non-crystalline Si$_6$Sb$_{10}$Se$_{70}$S$_{14}$ (at.%) / ML-HSE06 (remark: a learned potential made the glass) / estimated energy gap excluding band tails: 2.03 eV
Fe(111)/CsN$_3$(100) / ML-r2SCAN+rVV10 with HSE06 band edges (remark: this method failed a lab check) / Schottky barrier Φ$_n$: 1.91 eV
Al$_5$Si$_3$ in I4/mcm / ML-PBEsol + SOC / ρ(300 K): 15.0 uOhm cm
AlLuS$_2$Se in R3m / ML-r2SCAN, quasi-harmonic to first order / r²SCAN orientation-averaged coefficient of linear thermal expansion at 300 K: 8.6 ×10⁻⁶ K⁻¹
Y4SnGeSe8 in Cc, (11-1) surface, from the bulk band edges / ML-HSE06 / ionization potential (IP): 5.30 eV
Ba$_3$O$_4$ in I4mm / ML-PBEsol / estimated electronic band gap: 1.71 eV
Cr$_4$Si$_3$ in I222 / ML-r²SCAN / enthalpy of formation: -0.13 eV atom⁻¹
Cu(001) on Si3N4(10−10) (α-silicon nitride structure) / ML-r2SCAN+rVV10 with HSE06 band edges / Schottky barrier Φ$_n$: 4.03 eV
Pnma CaTiO3(010) on P42/mnm MnF2(100), fit 2 / ML-r2SCAN+rVV10 (remark: this method failed a lab check) / work of separation: 1.18 J/m2
amorphous Si61N13Zr16H10 at 2.586 g/cm³ / ML-r²SCAN (remark: a learned potential made the glass) / static k value: 18.5
AlAs$_3$Fe$_4$Si$_8$ in Cmce / ML-PBEsol / enthalpy of formation: -0.33 eV atom⁻¹
Lu2Ni2Br5Cl5 in P4/n, (110) surface / ML-r2SCAN+U+rVV10 / ionization potential (IP): 7.30 eV
Al$_4$Pb$_{16}$Rh$_3$Ru in P3m1 / ML-r2SCAN, quasi-harmonic to first order / r²SCAN orientation-averaged coefficient of linear thermal expansion at 300 K: 13.6 ×10⁻⁶ K⁻¹
Ba$_4$Ca$_4$GeO$_{12}$Si in P1 / ML-r2SCAN, quasi-harmonic to first order / r²SCAN orientation-averaged coefficient of linear thermal expansion at 300 K: 11.9 ×10⁻⁶ K⁻¹
KNaNdO$_5$Ta in P4/nmm / ML-r²SCAN / optical permittivity ε$_{opt}$: 3.28
monolayer α-In2Se3 (tetrahedral In down) on TaN(100) / ML-r2SCAN+rVV10 with HSE06 band edges (remark: this method failed a lab check) / Schottky barrier Φ$_n$: 0.15 eV
ClIn$_5$S$_5$ in P2$_1$/m, at 300 K / ML-r2SCAN+rVV10 / κ$_L$ (isotopically pure): 0.75 W/m·K
(201)-oriented Ir$_6$MnNi surface in P4/mmm / ML-r²SCAN / γ$_{surf}$: 2.52 J/m2
(112)-oriented Au$_2$In$_2$La$_3$Pd$_3$ surface in I4/mmm / ML-RPBE / γ$_{surf}$: 0.66 J/m2
amorphous Ta50S36Sr14 oxynitride with 9% N / ML-HSE06 (remark: a learned potential made the glass) / estimated E$_{gap}$ (incl. tail states): 4.07 eV
C$_{16}$H$_{19}$N$_2$Sb in P$\bar{1}$ / ML-r2SCAN+rVV10 / m$_e$*: 4.6 m0
amorphous Zn55W28As17 oxide / ML-r²SCAN (remark: a learned potential made the glass) / static k value: 11.3
Au$_2$Ba$_2$GaNi$_3$Sn$_2$ in P$\bar{4}$m2 / ML-r²SCAN / estimated electronic band gap: 0.00 eV
Hf$_2$In in Pnnm / ML-HSE06 / estimated electronic band gap: 0.00 eV